tetragonal BiOF(001) grown on tetragonal Cu2CdGeTe4(001) by ML-r2SCAN+rVV10 with HSE06 band edges -> barrier height for holes going from BiOF to Cu2CdGeTe4 -3.14 eV
F-43m InP(110) on P21/m HfSe3(001) by ML-r2SCAN+rVV10 with HSE06 band edges -> barrier height for holes going from InP to HfSe3 0.19 eV
cubic Rb2TeCl6(110) grown on tetragonal Cu2ZnGeSe4(001) by ML-r2SCAN+rVV10 with HSE06 band edges -> barrier height for holes going from Rb2TeCl6 to Cu2ZnGeSe4 -2.35 eV
orthorhombic ScAlO3(100) grown on orthorhombic BaCO3(101) by ML-r2SCAN+rVV10 with HSE06 band edges -> barrier height for holes going from ScAlO3 to BaCO3 0.35 eV
rhombohedral GaF3(10-14) grown on tetragonal ZrO2(001), fit 3 by ML-r2SCAN+rVV10 with HSE06 band edges -> barrier height for holes going from GaF3 to ZrO2 -2.51 eV
P-3m1 MgCl2(0001) on R-3 La4Ti3O12(01-12) by ML-r2SCAN+rVV10 with HSE06 band edges -> barrier height for holes going from MgCl2 to La4Ti3O12 -3.39 eV
orthorhombic RuSb2(010) grown on monoclinic Nb2O5(111) by ML-r2SCAN+rVV10 with HSE06 band edges -> barrier height for holes going from RuSb2 to Nb2O5 2.88 eV
cubic InSb(110) grown on orthorhombic NdBO3(011) by ML-r2SCAN+rVV10 with HSE06 band edges (remark: 4f levels left out) -> barrier height for holes going from InSb to NdBO3 2.60 eV
cubic YNiSb(110) grown on tetragonal SnO(001) by ML-r2SCAN+rVV10 with HSE06 band edges -> barrier height for holes going from YNiSb to SnO 0.25 eV
cubic K2Te(111) grown on triclinic In4Sn3O12(001) by ML-r2SCAN+rVV10 with HSE06 band edges -> barrier height for holes going from K2Te to In4Sn3O12 1.99 eV
cubic NaCl(110) grown on orthorhombic BiInO3(100) by ML-r2SCAN+rVV10 with HSE06 band edges -> barrier height for holes going from NaCl to BiInO3 -1.42 eV
R-3m MgAl2Se4(0001) on R-3m Ba3As2O8(0001) by ML-r2SCAN+rVV10 with HSE06 band edges -> barrier height for holes going from MgAl2Se4 to Ba3As2O8 0.69 eV
monoclinic NdB3O6(10-1) grown on tetragonal AuBr(001) by ML-r2SCAN+rVV10 with HSE06 band edges (remark: 4f levels left out) -> barrier height for holes going from NdB3O6 to AuBr -1.88 eV
tetragonal LaOCl(001) grown on tetragonal CuInS2(101) by ML-r2SCAN+rVV10 with HSE06 band edges -> barrier height for holes going from LaOCl to CuInS2 -2.17 eV
Pnma BaSi2O5(100) on C2/c ZnSiO3(110) by ML-r2SCAN+rVV10 with HSE06 band edges -> barrier height for holes going from BaSi2O5 to ZnSiO3 1.13 eV
rhombohedral RbNdS2(0001) grown on cubic C(100) by ML-r2SCAN+rVV10 with HSE06 band edges (remark: 4f levels left out) -> barrier height for holes going from RbNdS2 to C 1.65 eV
monoclinic As2Te3(100) grown on hexagonal BN(0001) by ML-r2SCAN+rVV10 with HSE06 band edges -> barrier height for holes going from As2Te3 to BN 1.96 eV
I-42d CuGaSe2(101) on Fm-3m BaS(100) by ML-r2SCAN+rVV10 with HSE06 band edges -> barrier height for holes going from CuGaSe2 to BaS 0.75 eV
rhombohedral TlBiTe2(01-12) grown on orthorhombic La3TaO7(110), fit 3 by ML-r2SCAN+rVV10 with HSE06 band edges -> barrier height for holes going from TlBiTe2 to La3TaO7 1.91 eV
hexagonal AgAlO2(10-10) grown on cubic PbS(100) by ML-r2SCAN+rVV10 with HSE06 band edges -> barrier height for holes going from AgAlO2 to PbS -1.99 eV
rhombohedral Th3N4(0001) grown on cubic Ge(111) by ML-r2SCAN+rVV10 with HSE06 band edges -> barrier height for holes going from Th3N4 to Ge -1.14 eV
rhombohedral CuInO2(01-12) grown on tetragonal CuInSe2(110) by ML-r2SCAN+rVV10 with HSE06 band edges -> barrier height for holes going from CuInO2 to CuInSe2 -0.52 eV
orthorhombic Si2CN4(100) grown on rhombohedral LaAlO3(01-12) by ML-r2SCAN+rVV10 with HSE06 band edges -> barrier height for holes going from Si2CN4 to LaAlO3 0.04 eV
cubic CdS(111)A grown on cubic SrTe(100) by ML-r2SCAN+rVV10 with HSE06 band edges -> barrier height for holes going from CdS to SrTe -0.78 eV